Surrogate-model predictions

Within estimated HSE06, Sc on the Ga sublattice directly beside C substituting for Ga in zinc-blende GaAs is found to have a binding energy (positive if they attract) (Fermi level at the conduction band's bottom) of 0.3 eV.
Sn on the Mg site beside a Sc_Mg substitution in rock-salt MgO was studied in ML-estimated HSE06, where its complex binding energy, Sc_Mg(0) + Sn_Mg(0) → Sc_Mg–Sn_Mg(0) equals 0.58 eV.
C substituting for O in the first coordination shell of Ca substituting for Ge in rutile GeO2 was studied in surrogate HSE06 (remark: shallow levels aren't counted), where its thermodynamic +2/0 level above the valence band equals 2.32 eV.
Within ML-estimated HSE06, an extra N atom between lattice sites paired with an interstitial Ni atom at nearest-neighbour distance in bixbyite In2O3 is found to have an association energy for N_i(0) + Ni_i(+1) → N_i–Ni_i(+1) of 1.4 eV.
Within estimated HSE06, an interstitial Fe atom in the first coordination shell of the S-on-C substitution in diamond (C) is found to have a binding energy (attraction positive) for S_C(+2) + Fe_i(+1) → S_C–Fe_i(+3) of -2.26 eV.
Sr on the Zr sublattice immediately neighbouring one Ba atom in place of a host Zr atom in monoclinic ZrO2 was studied in ML-estimated HSE06, where its equilibrium binding energy at the host's own trapped hole's level equals 0.5 eV.
The 0 state of Ru on Si moving with a neighbouring V_Si in SiC (F-43m) (3C) was studied in estimated r2SCAN, where its long-range migration barrier equals 5.23 eV.
An empty P lattice site next to the Te_P substitutional defect in ZB InP was studied in estimated HSE06 (remark: shallow levels aren't counted), where its +2/0 ionization level above the VBM equals 0.81 eV.
Within ML-estimated HSE06, the first-neighbour pair formed by substitutional In on the Al site and C substituting for O in corundum (Al2O3) (remark: shallow levels aren't counted) is found to have a (+6/+4) level measured from the valence band maximum of 0.92 eV.
Within ML-predicted HSE06, S on the N sublattice with interstitial Co as its nearest neighbour in wurtzite AlN (remark: shallow levels aren't counted) is found to have an energy of the +3/+2 transition above the valence band top of 0.91 eV.
A single Cl atom replacing O and an interstitial Fe atom on neighbouring sites in β-Ga2O3 was studied in surrogate HSE06, where its binding energy of the pair in charge state +1 equals 0.02 eV.
Substitutional Hf on the Si site and a single Re atom replacing Si on neighbouring sites in sinoite (Si2N2O) was studied in surrogate HSE06, where its binding energy associated with Hf_Si(0) + Re_Si(+1) → Hf_Si–Re_Si(+1) equals 0.33 eV.
Within ML-HSE06, the Cl_Te-Lu_Zn complex in zinc-blende ZnTe is found to have a binding energy of the pair in charge state +2 of 0.06 eV.
Within surrogate HSE06, Mg on B's site next to a vacancy of As in zinc-blende BAs is found to have a neutral complex dissociation energy of 3.13 eV.
Within estimated HSE06, a K atom at an interstitial site beside an Al_Hf substitution in monoclinic HfO2 (remark: shallow levels aren't counted) is found to have a ε(+1/0) referenced to the valence band edge of 0.62 eV.
Within ML-r2SCAN, interstitial Fe diffusion in SnO (P4/nmm) (tetragonal, charge +2) is found to have a migration barrier of 0.71 eV.
Within estimated HSE06, interstitial Be immediately neighbouring one Nb atom in place of a host Sn atom in rutile SnO2 is found to have an energy gain upon Nb_Sn(+1) + Be_i(+2) + 2 e⁻ → Nb_Sn–Be_i(+1) of -0.39 eV.
The nearest-neighbour configuration of C on the Ti sublattice and one Zn atom in place of a host Ti atom in antiferrodistortive SrTiO3 was studied in ML-HSE06, where its binding energy (positive if they attract) (Fermi level at mid-gap) equals 0.22 eV.
Within ML-predicted HSE06, Na incorporated on the Ga sublattice neighboring an interstitial vanadium atom in Ga1 N1 (remark: shallow levels aren't counted) is found to have an acceptor level (0/−) above E_v of 3.01 eV.
Within ML-estimated HSE06, interstitial Si beside a C atom at an interstitial site in silicon is found to have a fixed-charge binding energy for C_i(0) + Si_i(+1) → C_i–Si_i(+1) of 3.22 eV.
Within ML-predicted HSE06, substitutional P on the As sublattice next to W substituting for Al in zinc-blende AlAs (F-43m) is found to have a binding energy (positive if they attract) (P_As(0) + W_Al(+2) → P_As–W_Al(+2)) of 0.13 eV.
Within surrogate HSE06, a complex of substitutional aluminum on the silicon sublattice and substitutional tantalum on the silicon sublattice in β-Si3N4 (remark: shallow levels aren't counted) is found to have a transition level above valence band (+1/0) of 0.06 eV.
Within estimated HSE06, an extra, interstitial Cu atom paired with an extra, interstitial Na atom in α-quartz SiO2 (remark: shallow levels aren't counted) is found to have a location of ε(0/-2) above the valence band edge of 7.69 eV.
A nearest-neighbor pair of P on the Hf site and a Lu_Hf substitution in HfZrO4 (Pc) (an ordered alloy) was studied in ML-estimated HSE06, where its neutral-state association energy equals 4.27 eV.